## NaAl₂Sn₃As₃O₁₇ in R3̄c, no. 167
ML-r²SCAN results
electronic part of the relative permittivity at the r²SCAN level: 3.28

## Be₂SnO₄ in R3̄, no. 148
ML-HSE06 results
optical permittivity ε_opt: 3.13

## CsNO₃ in R3m, no. 160
ML-r²SCAN results
optical permittivity ε_opt: 2.27

## Pb3TeO6 in R-3
ML-HSE06 results
optical permittivity ε_opt: 4.79

## CaSr₃F₈ in Pm3̄m, no. 221
ML-HSE06 results
optical permittivity ε_opt: 2.13

## Sr2CoGe2O7 in P-1
ML-HSE06 results
optical permittivity ε_opt: 3.05

## AgAlSi₂O₆ in C2/c, no. 15
ML-r²SCAN results
optical permittivity ε_opt: 2.76

## BeGaPS in P222₁, no. 17
ML-r²SCAN results
electronic part of the relative permittivity at the r²SCAN level: 6.94

## NiAs2O6 in P-31m
ML-r²SCAN+U and HSE06 results
optical permittivity ε_opt: 3.84

## LaPrCuPbO₆ in P1, no. 1
ML-HSE06, on the structure from r²SCAN+U results
optical permittivity ε_opt: 4.91

## Cu₂Si₃O₈ in P4₃32, no. 212
ML-HSE06, on the structure from r²SCAN results
high-frequency dielectric constant (HSE06): 3.12

## K₂GeO₃ in C2/c, no. 15
ML-r²SCAN results
optical permittivity ε_opt: 2.66

## NdFeO(CO₃) in P1, no. 1
ML-r²SCAN+U and HSE06 results
optical permittivity ε_opt: 3.65

## InSbPt₃C₂S₁₀ in Amm2, no. 38
ML-HSE06, on the structure from r²SCAN+rVV10 results
high-frequency dielectric constant (HSE06): 6.86

## CdGeTe2 in Pna21
ML-r²SCANh results
optical permittivity ε_opt: 9.7

## FeSi₁₀O₂N₈H₈ in P1̄, no. 2
ML-r²SCAN+rVV10 and HSE06 results
optical permittivity ε_opt: 3.45

## SrZnOTe in P6₃mc, no. 186
ML-HSE06 results
optical permittivity ε_opt: 5.28

## KMg(CO3)F in P-6c2
ML-r²SCAN results
optical permittivity ε_opt: 2.23

## Tl₃VF₆ in R3̄m, no. 166
ML-HSE06 results
optical permittivity ε_opt: 3.02

## Ba₂BC₃O₅As₃ in R3, no. 146
ML-HSE06 results
optical permittivity ε_opt: 3.74

## LuTl2Fe3C3O12 in P21/c
ML-HSE06 results
optical permittivity ε_opt: 3.77

## SrZn₂As₂ in P1̄, no. 2
ML-HSE06 results
optical permittivity ε_opt: 10.3

## CuMg3V16O36 in P1
ML-r²SCAN+U and HSE06 results
optical permittivity ε_opt: 4.84

## Ag₂PtO₂ in C2/c, no. 15
ML-r²SCAN results
electronic part of the relative permittivity at the r²SCAN level: 9.6

## HScN3 in P212121
ML-HSE06 results
optical permittivity ε_opt: 4.99

## MgIn₂GeN₄ in I4̄2m, no. 121
ML-r²SCAN results
optical permittivity ε_opt: 6.03

## Ca7Cr4O16(PO4)2 in P1
ML-r²SCAN+U results
optical permittivity ε_opt: 3.19

## VS₂F in P6₃/m, no. 176
ML-r²SCAN results
electronic part of the relative permittivity at the r²SCAN level: 7.99

## Mg4TeS3 in R3m
ML-r²SCAN+rVV10 and PBEsol+U results
optical permittivity ε_opt: 4.45

## Sn3O3N2 in Cmcm
ML-HSE06 results
optical permittivity ε_opt: 4.68

## ZnMn₂GeO₆ in R3, no. 146
ML-HSE06 results
optical permittivity ε_opt: 5.99

## Mg₃CdTa₂O₉ in P2₁/c, no. 14
ML-r²SCAN results
electronic part of the relative permittivity at the r²SCAN level: 4.10